Machine-learning estimates, not calculations

Crystal, Method, Remark, Result
Pnnm NiSb2(010) on P6322 Ni3N(11-21), ML-predicted r²SCAN+rVV10, -, work of separation per unit area 2.06 J m-2
YPt3(100) deposited on MgAl2O4(100), ML-predicted r²SCAN+rVV10, this method failed a lab check: work of separation, work of separation per unit area 2.34 J m-2
interface between Ta(110) and OsO2(101), ML-predicted r²SCAN+rVV10, "this method has passed no lab check, and failed one on pairs that react", interface separation energy 4.96 J m-2
BaO(100) deposited on Bi2O2Te(101), ML-predicted r²SCAN+rVV10, -, work of separation per unit area 0.81 J m-2
MgB2(0001) deposited on BeTe(111)B, ML-predicted r²SCAN+rVV10, this method failed a lab check: work of separation, work of separation per unit area 1.49 J m-2
interface between Rh(001) and Ta-terminated tungsten carbide-type TaN(10−11), ML-predicted r²SCAN+rVV10, "this method has passed no lab check, and failed one on pairs that react", interface separation energy 5.37 J m-2
NbP(101) deposited on ZnSe(110), ML-predicted r²SCAN+rVV10, this method failed a lab check: work of separation, work of separation per unit area 1.07 J m-2
GaAs(111)B deposited on BaS3(101), ML-predicted r²SCAN+rVV10, -, work of separation per unit area 0.9 J m-2
MoB2(01-12) deposited on CrO2(110), ML-predicted r²SCAN+rVV10, -, work of separation per unit area 2.64 J m-2
Pca21 ZrO2(100) on Ibam Ba2ZnBi2(010), ML-predicted r²SCAN+rVV10, -, work of separation per unit area 0.78 J m-2
interface between Ag(001) and Al-terminated Ta2AlC(0001), ML-predicted r²SCAN+rVV10, "this method has passed no lab check, and failed one on pairs that react", interface separation energy 2.68 J m-2
Sb2Te2Se(0001) deposited on tetragonal ZrO2(001), ML-predicted r²SCAN+rVV10, -, work of separation per unit area 0.33 J m-2
Im-3m Cr(110) on Pnma LaYO3(100), ML-predicted r²SCAN+rVV10, this method failed a lab check: work of separation, work of separation per unit area 1.99 J m-2
P4/mmm TiAl(110) on P-3m1 SrMg2N2(10-11), ML-predicted r²SCAN+rVV10, this method failed a lab check: work of separation, work of separation per unit area 1.11 J m-2
Na(111) deposited on CoAl(100), ML-predicted r²SCAN+rVV10, -, work of separation per unit area 1.47 J m-2
interface between Pt3Sn(111) and Pb-terminated PbTiO3(100), ML-predicted r²SCAN+rVV10, this method failed a lab check: a work of adhesion's change between two substrates, interface separation energy 0.85 J m-2
Pt(100) deposited on Bi2TeO6(110), ML-predicted r²SCAN+rVV10, this method failed a lab check: work of separation, work of separation per unit area 1.92 J m-2
CaMg2Bi2(10-11) deposited on RbAgO(110), ML-predicted r²SCAN+rVV10, -, work of separation per unit area 0.61 J m-2
CrB4(001) deposited on Ni2B(211), ML-predicted r²SCAN+rVV10, -, work of separation per unit area 4.26 J m-2
CuAu(101) deposited on FeAs2(101), ML-predicted r²SCAN+rVV10, this method failed a lab check: work of separation, work of separation per unit area 2.09 J m-2
interface between Au(001) and TiAl-terminated Ti3AlN(001), ML-predicted r²SCAN+rVV10, "this method has passed no lab check, and failed one on pairs that react", interface separation energy 3.18 J m-2
TaN(10-10) (P-6m2) deposited on Mn2Au(001), ML-predicted r²SCAN+rVV10, -, work of separation per unit area 2.7 J m-2
Ta(110) deposited on CoSb3(110), ML-predicted r²SCAN+rVV10, this method failed a lab check: work of separation, work of separation per unit area 3.14 J m-2
Pt5Se4(001) deposited on Ir3Si(101), ML-predicted r²SCAN+rVV10, -, work of separation per unit area 2.14 J m-2
YIr2(111) deposited on Sn(101), ML-predicted r²SCAN+rVV10, -, work of separation per unit area 3.11 J m-2
I4/mmm TaNi2(110) on I41/a SrZnF4(112), ML-predicted r²SCAN+rVV10, this method failed a lab check: work of separation, work of separation per unit area 1.51 J m-2
Na(100) deposited on Na2Se(111), ML-predicted r²SCAN+rVV10, this method failed a lab check: work of separation, work of separation per unit area 0.27 J m-2
TiB(101) deposited on Ta2B(101), ML-predicted r²SCAN+rVV10, -, work of separation per unit area 4.52 J m-2
VNi3(001) deposited on Zr3AlN(021), ML-predicted r²SCAN+rVV10, -, work of separation per unit area 4.45 J m-2
Pnma SrY2O4(100) on Fd-3m Ge(111), ML-predicted r²SCAN+rVV10, -, work of separation per unit area 1.07 J m-2
CaCrO4(100) deposited on hexagonal MoTe2(0001), ML-predicted r²SCAN+rVV10, -, work of separation per unit area 0.36 J m-2
OsAl2(110) deposited on BeO(10-10), ML-predicted r²SCAN+rVV10, -, work of separation per unit area 1.63 J m-2